Estimates, from a fitted model

Columns: ML-estimated volume per atom [Å³]; ML-estimated formation enthalpy [eV per atom]; ML-estimated Debye temperature [K]; ML-estimated Young's modulus [gigapascals]
PdMgI6 is 37.1, -0.54, 117, 17
W0.85Ti0.15Te2 is 25.5, -0.21, 159, 56
H8C2PtO2Cl2 is 11.19, -0.57, 226, 19
PtC2Te2O8F2 is 14.10, -1.22, 244, 45
CoNb2Sr2O8 is 12.88, -2.89, 441, 150
CuSb6Se2O16 is 13.47, -1.32, 362, 110
H12C5AsPO is 10.39, -0.18, 244, 11
Y31Ge20 is 24.7, -0.94, 323, 130
La4AlGeNO8 is 15.49, -3.22, 412, 140
CoCs5H7 is 27.3, -0.24, 130, 14
Co2CaAs2O8 is 12.47, -1.83, 405, 100